Estimated by a model fitted to DFT

Task: estimate the ML-r²SCAN+rVV10 result for tetragonal Rb2CaH4(001)/tetragonal PbTiO3(100).
Answer: work of separation 0.55 J/m²

Task: estimate the ML-r²SCAN+rVV10 result for cubic ZrRh3(110)/cubic AlP(110) (remark: this method failed a lab check: work of separation).
Answer: work of separation 3.54 J/m²

Task: estimate the ML-r²SCAN+rVV10 result for hexagonal InGaO3(0001)/cubic CsPbBr3(110).
Answer: work of separation 0.55 J/m²

Q: What does ML-r²SCAN+rVV10 give for γ-Ni(100)/bct In(101)?
A: The work of separation is 3 J/m².